ML estimates for materials that may not exist (not simulated directly)

With ML-r²SCAN+rVV10, we obtain for Rh(001) on Pt2Si(112) (ThH2 structure) (remark: this method failed a lab check) a reversible work per unit area to separate the interface into two free surfaces of 4.08 J m⁻². With ML-GGA-PBEsol, we obtain for the (215) surface of tetragonal CuDy5Tl4 (No. 123) a work function φ of 3.50 eV. Calculations on a ZrRu/InGaP2(001) stack with ML-r²SCAN yield an interfacial energy of 0.20 J m⁻². Calculations on Mo(111) grown on Ti2AlC(0001) with ML-r²SCAN+rVV10 (remark: this method failed a lab check) yield a work per unit area to separate the interface into two free surfaces of 4.28 J m⁻². Calculations on Li3Ta9In4Co6C18 (P-3m1) with ML-r²SCAN yield a shear modulus μ of 92 GPa. With ML-HSE, we obtain for monoclinic C8H20F4O4Te (No. 4) a predicted E_g of 6.07 eV. With an ML model of a learned potential, we obtain for germanium oxynitride glass (N/(N+O) = 0.12) a mass density (ρ) of 3.43 g cm⁻³. Calculations on the (111) surface of tetragonal La2O6W (No. 136) with ML-r²SCAN+U yield a surface formation energy of 0.75 J m⁻². With ML-r²SCAN, we obtain for hexagonal IrNb3S6 (No. 182) a predicted E_g of 0.00 eV. With ML-r²SCAN, we obtain for trigonal As2Be2Ca (No. 164) (temperature: 300) an isotropic average of the lattice thermal conductivity tensor at 300 K without isotopic disorder (phonon Boltzmann equation, r2SCAN meta-GGA) of 25.7 W/(m K). With ML-r²SCAN+rVV10 with HSE06 band edges, we obtain for Ni(001) on NaF(110) (rock salt structure) an n-type barrier height of 3.16 eV. With ML-r²SCAN, we obtain for the (111) surface of Pt5AlSn (P4/mmm) a surface formation energy of 1.67 J m⁻². Calculations on monoclinic PdRh2Sn4 (No. 12) with ML-GGA-PBEsol yield a shear modulus μ of 44.9 GPa. With ML-HSE, we obtain for monoclinic Br13InK2Rb2Sr3 (No. 14) a predicted E_g of 3.92 eV. Calculations on the (10-1) surface of Cu(BrO3)2 (P21) with ML-r²SCAN+U+rVV10 yield a VBM depth below vacuum of 7.70 eV. Calculations on Hf0.53Sr0.24Al0.23O1.65 glass with ML-r²SCAN with HSE06's shift (remark: a learned potential made the glass; this method failed a lab check) yield a predicted optical band gap E_g from the Tauc plot of 5.61 eV. Calculations on orthorhombic Ag2In5Po3Se2 (No. 33) with ML-r²SCAN+rVV10 (remark: without LO-TO splitting) yield a maximum zone-center phonon frequency (no LO-TO splitting) of 181 1/cm. Calculations on a TaNi2/AlGaAs2(110) stack with ML-r²SCAN yield an interfacial energy of 1.06 J m⁻². Calculations on Si0.43Ta0.32Al0.25O2.04 glass with an ML model of a learned potential yield a mass density (ρ) of 3.90 g cm⁻³. Calculations on rhombohedral Cd7S10Zn3 (No. 167) with ML-HSE yield a predicted E_g of 2.16 eV. With ML-HSE06 + spin-orbit coupling, we obtain for AlSb/Hg0.1875Zn0.5Mg0.3125S0.1875Te0.8125 on GaSb(001) (remark: this method failed a lab check) a valence band step from the second layer to the first layer of 0.56 eV. Calculations on triclinic Co3Fr3K15NaPt2Sb10 (No. 2) with ML-r²SCAN+rVV10 yield a hole mass of 5.9 m_e. Calculations on Ca0.48Si0.4Zr0.12O1.52 glass with ML-r²SCAN+rVV10 (remark: a learned potential made the glass) yield a Young's modulus (Y) of 78 GPa. With ML-BEEF-vdW, on RPBE's structures, we obtain for the (221) surface of Rh17S15 (Pm-3m) a BEEF-vdW hydrogen adsorption energy E_ads of -0.25 eV. Calculations on substitutional Nb on the W site (NbW) in orthorhombic Lu2O6W (No. 19) with ML-DD-RSH-CAM (remark: further charges may be stable) yield a trap level E_t − E_v (0/-) of 2.16 eV. Calculations on Si0.56Ti0.25Ta0.19O2.1 glass with ML-HSE (remark: a learned potential made the glass) yield a predicted gap with tail states of 4.73 eV. With ML-r²SCAN, we obtain for a dilute Pd solute in Nb (Im-3m) a solution energy relative to the elemental solute of -0.89 eV. With ML-r²SCAN, we obtain for cubic Ge3V5 (No. 204) a direction-averaged coefficient of linear thermal expansion (CLTE) at 300 K of 9.6 ×10⁻⁶ K⁻¹. Calculations on Sr(ClO2)2 (Ccce) with ML-GW (G0W0@r²SCAN) yield a predicted E_g of 5.89 eV. Calculations on the amorphous Zr0.7P0.3O2.15–GaN interface with ML-r²SCAN with hybrid band edges (remark: a learned potential made the glass; this method failed a lab check) yield an electron barrier height of 2.21 eV. With ML-r²SCAN+D4, we obtain for Hf2Zr2C3F2 (P1) a B_0 of 151 GPa. With ML-r²SCAN, we obtain for the Ag host with Sn solute at T = 650 K a free energy change per solute atom on segregation from the bulk to grain boundaries of -0.14 eV.